* Li2Al3AgS6 (P1): ML-r2SCAN+rVV10 hole mass 3.06 m_e
* Ba5Y2Fe2Sb2O20 (P312): ML-r2SCAN+U hole mass 5.8 m_e
* Rb2NiSe3 (#63): ML-r2SCAN+rVV10, without spin-orbit coupling, averaged at 300 K, over all directions mean hole mass 2.58 mₑ
* RbLa(SeO3)2 (#14): ML-r2SCAN+rVV10 hole mass 4.0 m_e
* U2V2O9(SeO4)2 (P21/c): ML-r2SCAN+rVV10 hole mass 7.5 m_e
* CaSiSe3 (#148): ML-DFT-r2SCAN hole mass 1.54 m_e
* CsK3Br4 (Cmmm): ML-r2SCAN+rVV10 hole mass 2.86 m_e
* Ca2LiVF6 (#225): ML-r2SCAN+U hole mass 15.2 m_e